rhombohedral Ag$_{2}$PbSnF$_{6}$ in R3 was studied in ML-r2SCAN+rVV10 shifted to the HSE06 gap, where its refractive index at 589 nm (along c) equals 1.84.
Within ML-r2SCAN+rVV10 shifted to the HSE06 gap, orthorhombic K$_{4}$Na$_{2}$Ag$_{3}$Sb$_{3}$ in Cmcm is found to have a refractive index at 589 nm (along c) of 4.25.
Gd8ZrTi3O20 in R3m was studied in ML-r2SCAN+U+rVV10 shifted to the HSE06 gap, where its refractive index at 589 nm (along c) equals 2.06.
rhombohedral AcHAt$_{2}$ in R3m was studied in ML-r2SCAN+rVV10 shifted to the HSE06 gap, where its refractive index at 589 nm (along c) equals 2.37.
rhombohedral NaGaAl$_{2}$Br$_{8}$ in R$\bar{3}$ was studied in ML-r2SCAN+rVV10 shifted to the HSE06 gap, where its refractive index at 589 nm (along c) equals 1.89.
Within ML-r2SCAN shifted to the HSE06 gap, tetragonal Ra$_{4}$Ca$_{2}$Y$_{3}$Ta$_{3}$O$_{18}$ in P4/nmm is found to have a refractive index at 589 nm (along c) of 2.06.
hexagonal CaMnN$_{2}$ in P6$_{3}$/mmc was studied in ML-r2SCAN shifted to the HSE06 gap, where its refractive index at 589 nm (along c) equals 3.75.
Within ML-r2SCAN+U shifted to the HSE06 gap, orthorhombic Fr$_{2}$RbCoF$_{6}$ in Immm is found to have a refractive index at 589 nm (along c) of 1.57.
rhombohedral SiPSe$_{3}$ in R$\bar{3}$ was studied in ML-r2SCAN+rVV10 shifted to the HSE06 gap, where its refractive index at 589 nm (along c) equals 2.67.
tetragonal Cs$_{3}$Sn$_{2}$I$_{2}$Cl$_{5}$ in I4/mmm was studied in ML-r2SCAN+rVV10 shifted to the HSE06 gap, where its refractive index at 589 nm (along c) equals 2.23.
low-temperature Ru$_{2}$Ge$_{3}$ was studied in ML-r2SCAN shifted to the HSE06 gap, where its refractive index at 589 nm (along c) equals 5.51.
Within ML-r2SCAN shifted to the HSE06 gap + spin-orbit coupling, trigonal Tl$_{3}$In$_{2}$Hg$_{3}$BiCl$_{18}$ in P312 is found to have a refractive index at 589 nm (along c) of 2.01.
tetragonal Ba$_{4}$PbO$_{5}$ in I4 was studied in ML-r2SCAN shifted to the HSE06 gap, where its refractive index at 589 nm (along c) equals 2.14.
Within ML-r2SCAN shifted to the HSE06 gap, monoclinic Al$_{4}$In$_{2}$Te$_{3}$H$_{3}$N$_{3}$ in C2 is found to have a refractive index at 589 nm (along c) of 2.67.
Within ML-r2SCAN+rVV10 shifted to the HSE06 gap, rhombohedral Mg$_{2}$BrCl$_{3}$ in R$\bar{3}$m is found to have a refractive index at 589 nm (along c) of 1.76.
monoclinic Sr$_{2}$ScCr$_{2}$BO$_{8}$ in Cm was studied in ML-r2SCAN+U shifted to the HSE06 gap, where its refractive index at 589 nm (along c) equals 2.02.
Zn5Sn3VN9 in P21 was studied in ML-r2SCAN shifted to the HSE06 gap, where its refractive index at 589 nm (along c) equals 2.76.
Within ML-r2SCAN+U shifted to the HSE06 gap, orthorhombic LiBiMnO$_{3}$ in Cmcm is found to have a refractive index at 589 nm (along c) of 2.36.
orthorhombic C$_{8}$H$_{7}$BF$_{3}$Na in Pca2$_{1}$ was studied in ML-r2SCAN+rVV10 shifted to the HSE06 gap, where its refractive index at 589 nm (along c) equals 1.74.
Within ML-r2SCAN shifted to the HSE06 gap, orthorhombic ZnGaYO$_{4}$ in Imma is found to have a refractive index at 589 nm (along c) of 1.95.
Within ML-r2SCAN shifted to the HSE06 gap, trigonal GdAg$_{2}$ScO$_{4}$ in P$\bar{3}$m1 is found to have a refractive index at 589 nm (along c) of 2.18.
Within ML-r2SCAN+rVV10 shifted to the HSE06 gap, UP2S6 in P42/m, no. 84 is found to have a refractive index at 589 nm (along c) of 2.49.
Within ML-r2SCAN+U shifted to the HSE06 gap, trigonal Sr$_{3}$MnTa$_{2}$O$_{9}$ in P$\bar{3}$m1 is found to have a refractive index at 589 nm (along c) of 2.09.
monoclinic BaWO$_{2}$F$_{4}$ in P2/c was studied in ML-r2SCAN shifted to the HSE06 gap, where its refractive index at 589 nm (along c) equals 1.75.